A fitted model's guesses for possibly hypothetical materials (not simulated directly):

Pm2Ta2TeBr18 (Cm) was studied in ML-HSE06 hybrid DFT (remark: 4f levels left out), where its predicted band gap equals 2.4 eV.

As2 Cs1 Te4 (P$\bar{1}$, no. 2) was studied in ML-HSE06 hybrid DFT, where its predicted band gap equals 1.0 eV.